Machine-learning estimates for real and hypothetical materials.

[ML-HSE06] Sc2O2(SeO4) (space group Pnma): estimated energy gap = 5.2 eV
[ML-G0W0 with spin-orbit coupling] Ca2Y2BeIr4O14 (space group Pmmn): estimated energy gap = 1.0 eV